Estimates for ideal, clean interfaces

ML-predicted r2SCAN+rVV10 gives I4/mmm In(101) on Pnnm Ti2Se(010) a work of separation of 2.07 J/m².
ML-predicted r2SCAN+rVV10 predicts that Ru(0001) on PtSi(210) (MnP structure) (remark: this method has passed no lab check, and failed one on pairs that react) has a work of separation of 3.34 J/m².
ML-predicted r2SCAN+rVV10 predicts that tetragonal Nb5Se4(110) deposited on monoclinic TaAs2(10-1) has a work of separation of 0.98 J/m².
ML-predicted r2SCAN+rVV10 gives perovskite LaLuO3(100) deposited on cubic MgAl2O4(110) a work of separation of 2.75 J/m².
ML-predicted r2SCAN+rVV10 predicts that orthorhombic InBr(110) deposited on tetragonal CdZnTe2(100) [zincblende (110)] has a work of separation of 0.59 J/m².
ML-predicted r2SCAN+rVV10 gives P63/mmc Os(0001) on I-42d CaGeN2(100) (remark: this method failed a lab check: work of separation) a work of separation of 3.32 J/m².
ML-predicted r2SCAN+rVV10 gives orthorhombic NiSi(001) deposited on cubic ZnSe2(100) (remark: this method failed a lab check: work of separation) a work of separation of 1.43 J/m².
ML-predicted r2SCAN+rVV10 gives Heusler Co2MnGe(110) deposited on cubic Ba2MgWO6(111) (remark: this method failed a lab check: work of separation) a work of separation of 1.16 J/m².